1. single-layer HfSe2 in contact with V(110): ML-r2SCAN+rVV10 with HSE06 band edges (remark: this method failed a lab check) n-type SBH 0.27 eV
2. C15H9N3O2 (space group P-1, no. 2): ML-GW (G0W0@r2SCAN) predicted bandgap 3.66 eV
3. InAs–InGaAs (18.75% In) heterointerface grown on In0.125Al0.875As(001): ML-HSE06+SOC (remark: this method failed a lab check) conduction-band edge of In0.1875Ga0.8125As above that of InAs 0.36 eV
4. FrSc5Te8 (space group C2/m, no. 12): ML-DFT-r2SCAN electron effective mass 0.79 m₀